Estimates, from a fitted model

A: LiCl0.95I0.05 has an ML-estimated ε_0 of 11.9.
ML-estimated highest zone-centre phonon frequency [Sc3Sn2I3O16] = 790 cm-1
Likewise, Sn2Te (tin telluride) possesses an ML-estimated Young's modulus of 41 GPa.
It is well established that the ML-estimated indentation hardness of Co0.96Mn0.0142Fe0.0008Sc0.029SbSe0.996 is 13 gigapascals.